ZrPSe in P4/nmm by ML-hybrid DFT (HSE06) => predicted E_gap 0.00 eV
yttrium titanium silicon oxide glass (Ti/(Y+Ti+Si) = 0.38, Si/(Y+Ti+Si) = 0.11) by ML-DFT (r2SCAN) (remark: a learned potential made the glass) => predicted energy gap including band tails 3.40 eV